Surrogate-model predictions for materials that may not exist (not calculations):

Pt dissolved in Au at 700 K / ML-DFT-r2SCAN / free energy of segregation to grain boundaries -0.06 eV
Nb dissolved in Co at 700 K / ML-DFT-r2SCAN / free energy of segregation to grain boundaries -0.54 eV